Machine-learning estimates, not calculations

YCrO₃ (110) covered by Cu₃Al (100)
functional: surrogate r2SCAN+rVV10
remark: this method failed a lab check: work of separation
interface separation energy: 1.39 J m⁻²

CdAs₂O₆ (101̄1) covered by Au (111)
functional: surrogate r2SCAN+rVV10
remark: this method failed a lab check: work of separation
interface separation energy: 0.57 J m⁻²